Machine-learning estimates for materials that may not exist (not first-principles results).

crystal  space group  functional  E$_{vac}$ − E$_{VBM}$ [eV]
K$_2$Sn$_3$O$_4$ (141)  Ibam, orthorhombic  ML-DFT (r2SCAN)  3.56